Surrogate-model predictions for materials that may not exist (not calculations):

We ran ML-r²SCAN on ZnBiLa6 in R-3m and found that its formation enthalpy is -0.3 eV atom⁻¹.
We ran ML-r²SCAN on Mg2TiO4 (magnesium orthotitanate) in Fd-3m, No. 227 (at a temperature of 300 K) and found that its isotopically pure lattice thermal conductivity is 29 W/(m K).
We ran ML-r2SCAN on a learned potential's paths on oxygen diffusion via vacancies in Ca5La4ZrPdO15 in P-1, No. 2 (ion charge: -2, path: the easiest) and found that its migration energy is 0.9 eV.
When the InGaAs (In content 68.75%)/InAlP (In content 25%) heterojunction on a (001) InP substrate is calculated with ML-HSE06 + SOC (remark: this method failed a lab check), the ΔEc (In0.25Al0.75P relative to In0.6875Ga0.3125As) is 0.6 eV.
We ran ML-HSE06 on PoMo5O16 in P2 and found that its ε∞ is 5.5.
We ran ML-r²SCAN on Y3Au2/Ga2AsSb(110) and found that its interfacial energy is -1.1 J/m2.
When Cs2AgBiF6 in Fm-3m, No. 225 is calculated with ML-r²SCAN, the hole effective mass is 0.9 m₀.
When Cs5Lu4Br4O5 in Pmm2, No. 25 is calculated with ML-r2SCAN+rVV10, the estimated electronic band gap is 0.0 eV.
We ran ML-r2SCAN+U on GeSb(PO4)3 in R-3, No. 148 and found that its hole effective mass is 9 m₀.
We ran ML-r²SCAN on a (31-1)-oriented surface of Cd8Al8BiAs7Si8 in Cm, No. 8 and found that its specific surface energy is 0.7 J/m2.
We ran ML-r²SCAN on amorphous SiO2/HfO2 with a mixed-oxide dipole layer (50% U, 50% Ra) (remark: a learned potential made the glass; this method failed a lab check; the HfO2 is largely crystalline) and found that its Vth change is -0.57 V.
We ran ML-r2SCAN with HSE06 band edges on Li_Mg in BaMg5As4 in P-3m1, No. 164 (remark: further charges may be stable) and found that its charge-state transition level (0/1-) referenced to the VBM is 0.0 eV.
We ran ML-r2SCAN and HSE06 on La3MnFeSe7 in P63 and found that its ε(0) is 19.
When neutral V_In in CuHg2InS4 in I-4, No. 82 (indium chemical potential at its upper limit) is calculated with ML-r²SCAN, the E_form is 3.5 eV.
When Dy3Ni6Ca2 in Im-3m, No. 229 is calculated with ML-r²SCAN, the electron-phonon resistivity at 300 K is 68 μΩ·cm.
When RhO (rhodium monoxide) in P2_1/c, No. 14 is calculated with ML-GW (G0W0@HSE06), the estimated electronic band gap is 0.8 eV.
We ran ML-r²SCAN on Ti3MoGa4 in Pmn2_1, No. 31 and found that its modulus of elasticity in shear is 69 GPa.
We ran ML-r²SCAN on Sr3CdTa2O9 in C2 and found that its formation enthalpy is -3.0 eV atom⁻¹.
We ran ML-r2SCAN+rVV10 on Na(110) on a matlockite-structured LaOCl(001) substrate (remark: this method failed a lab check) and found that its work of separation W_sep is 0.2 J/m2.
We ran ML-HSE06 on V_Ba in Ca2Ba2Se5 in P2_1/c, No. 14 (remark: further charges may be stable) and found that its charge-state transition level (0/1-) referenced to the VBM is 0.5 eV.
We ran ML-r2SCAN+rVV10 with HSE06 band edges on Ir(001) on a berlinite-structured GaPO4(01−12) substrate and found that its n-type Schottky barrier is 2.8 eV.
We ran ML-r2SCAN+rVV10 with HSE06 band edges on a tetragonal W5Si3(101) contact on cubic ZrO2(111) (remark: this method failed a lab check) and found that its n-type Schottky barrier is 1.3 eV.
When a (10-1)-oriented surface of TlB15As8P8 in C2, No. 5 is calculated with ML-r²SCAN, the specific surface energy is 1.3 J/m2.
When Ga2SnTe in I-42d, No. 122 is calculated with ML-r2SCAN and r2SCAN+rVV10, the ε(0) is 18.